K₂ZrTeSe₂ in Cmcm
functional: ML-r2SCAN+rVV10
hole mass: 0.56 m_e

C₂H₆CaO₆ in Pbca
functional: ML-r2SCAN+rVV10
hole mass: 10.1 m_e

zircon DyVO₄
functional: ML-r2SCAN+rVV10
hole mass: 3.9 m_e

Ba18BiV11O48 in Cm
functional: ML-r2SCAN
hole mass: 18.3 m_e

Ba2YInSe5 in Cmc21
functional: ML-r2SCAN+rVV10
hole mass: 1.07 m_e

Na8CdHgAs4 in R-3m
functional: ML-r2SCAN+rVV10
hole mass: 1.27 m_e

NaBiSe2 in R-3m
functional: ML-r2SCAN
hole mass: 0.93 m_e

C₅H₈N₄OS in P2₁/c
functional: ML-r2SCAN+rVV10
hole mass: 8.0 m_e

CuGeO₂ in C2/m
functional: ML-r2SCAN+U
hole mass: 1.66 m_e

KCaFeSe₅ in P312
functional: ML-r2SCAN
hole mass: 2.43 m_e

CsKMn₃Se₄ in R3
functional: ML-r2SCAN+rVV10
hole mass: 3.5 m_e

BaBiMn₃AlO₇ in P31c
functional: ML-r2SCAN+U
hole mass: 7.5 m_e

Mg₂CdTe₃ in P321
functional: ML-r2SCAN
hole mass: 1.05 m_e

C₇H₁₂Cl₆N₆O₆ in C2
functional: ML-r2SCAN+rVV10, without spin-orbit coupling, averaged at 300 K, over all directions
mean hole mass: 10.2 mₑ

Sr₃LiRhO₆ in C2/c
functional: ML-r2SCAN
hole mass: 6.3 m_e

GaSnPO₆ in P3̄1c
functional: ML-r2SCAN
hole mass: 3.9 m_e

SnZn(CoO₄)(OH) in Pnma
functional: ML-r2SCAN
hole mass: 3.9 m_e

Rb₃Y₂ScO₆ in C2/m
functional: ML-r2SCAN
hole mass: 2.59 m_e

CsK₂Au₃As₂ in R3̄m
functional: ML-r2SCAN+rVV10
hole mass: 0.54 m_e

CsNaPdBi₂ in Cmcm
functional: ML-r2SCAN+rVV10
hole mass: 0.73 m_e

WCl₆ in R3m
functional: ML-r2SCAN+rVV10
hole mass: 4.1 m_e

Na₂(OH)(SeH) in Pmc2₁
functional: ML-r2SCAN
hole mass: 1.93 m_e

Ba₃Sc₂AmO₉ in P3̄m1
functional: ML-r2SCAN+U
hole mass: 3.5 m_e

K₂LiVO₄ in Cmc2₁
functional: ML-r2SCAN
hole mass: 8.3 m_e